Estimates, from a fitted model

Columns: ML-estimated electron work function [electronvolts]; ML-estimated bulk modulus B [GPa]
NaOs2As2 2.4 90
Nb5S4 3.9 140
SrTe2 3.9 36
In0.25V0.75Se 4.3 61
ZrO1.68Se0.32 4.7 170
EuGa6 3.9 55
Ti4.976Ge0.2Si2.736Al0.088 3.9 140
CsCu2Bi2 2.5 25
LiMn2S4 5.3 54
K25Ge3O18 2.9 36
SrTl0.6Ga0.4 2.8 30
Hf0.2Y0.8 3.3 47
Pr0.85Sm0.15B5.87 3.0 170
NiAl4 4.3 110
SnSbCl 4.7 31
ScAl6 4.3 80
cubic InH5CN2Br3 [Pm-3m] 4.9 12
cubic LaAl6 [Pm-3m] 3.8 73
CdSnSe2 4.7 42
La0.6Ca0.4B6 2.7 170
MgSrGaSnN 3.3 61
Nd0.97La0.03 3.1 32
CuF 5.7 62
Na6ZrGe6S17 5.1 23